# Learned estimates of DFT results for known or invented materials (not simulated directly)

| Compound | Symmetry | Functional | Formation energy [eV/atom] |
|---|---|---|---|
| La3Mg2Ag3In | Amm2, no. 38 | ML-r2SCAN | -0.36 |
| Pt9Al5 | R-3c | ML-r2SCAN | -0.89 |
| NbPd5Au | P4/mmm, no. 123 | ML-r2SCAN | -0.32 |
| YAu4P2F | P2_1/m, no. 11 | ML-r2SCAN | -0.93 |